ML-r2SCAN gives orthorhombic Ni7Ir2Cu (Cmmm) a density of states at the Fermi level of 1.04 per eV per atom.
ML-r2SCAN gives Zr3Co3Hg6S13 (Immm) a density of states at the Fermi level of 0.152 per eV per atom.
ML-r2SCAN predicts that tetragonal ZnHfN (P4/nmm) has a density of states at the Fermi level of 0.251 per eV per atom.
ML-r2SCAN+U predicts that monoclinic NiIr2O5 (C2/c) has a density of states at the Fermi level of 0.339 per eV per atom.